Surrogate-model predictions

Crystal, Space group, System, Theory, Migration barrier [eV]
4H-silicon carbide, -, "V_{C}-mediated Sn_{C} diffusion, -1 charge state", ML-r2SCAN meta-GGA, 5.09
rhombohedral lithium tantalate, -, "migration of the sulfur interstitial, neutral", ML-estimated r2SCAN meta-GGA, 0.75
germanium, -, "V_{Ge}-mediated Si_{Ge} diffusion, neutral", ML-predicted r2SCAN meta-GGA, 0.95
gallium nitride, -, "V_{N}-mediated I_{N} diffusion, +3 charge state", ML-predicted r2SCAN meta-GGA, 4.06
rhombohedral lanthanum aluminate, -, "migration of the gold interstitial, +3 charge state", ML-estimated r2SCAN meta-GGA, 2.2
cadmium telluride, -, "V_{Te}-mediated F_{Te} diffusion, -1 charge state", surrogate r2SCAN meta-GGA, 1.71
bixbyite scandium oxide, -, "V_{Sc}-mediated Mn_{Sc} diffusion, -4 charge state", ML-estimated HSE06 hybrid DFT, 2.29
diamond-cubic carbon, -, "V_{C}-mediated Si_{C} diffusion, -1 charge state", estimated r2SCAN meta-GGA, 7.64
ZnTe, F-43m, "O migration by the vacancy mechanism, zinc-blende, on Te's site, paired with a vacancy of Te, charge +2", ML-r2SCAN meta-GGA, 1.53
zinc oxide, -, "V_{Zn}-mediated Mn_{Zn} diffusion, neutral", surrogate HSE06 hybrid DFT, 1.41
α-quartz germanium dioxide, -, "migration of the nitrogen interstitial, +1 charge state", surrogate HSE06 hybrid DFT, 1.55
bixbyite indium oxide, -, "migration of the silicon interstitial, +2 charge state", ML-estimated r2SCAN meta-GGA, 1.54